Estimates, from a fitted model

# ML-estimated formation enthalpy [eV/atom]; ML-estimated Debye temperature [K]
As0.98N0.02: 0.02 259
O4TeZn: -1.4 474
Nd11O24Ta3: -3.7 412
O7P2Si2: -2.6 412
IN2O: 0.27 134
Ge0.14TeSn0.86: -0.30 188
AgLu2Nb2O10Tl: -2.7 330
Cr4La2O15: -2.3 297
H6KLuRb2: -0.40 248
trigonal Ge4Sb2Te7: -0.20 197
AgCOS: -0.41 188
Ba3Hf2Na4O13Ti2: -3.1 384
Ge2O3: -1.8 339
Br2CsI: -1.2 103
FeSc: -0.16 391
La0.95Pr0.05Ni5: -0.26 357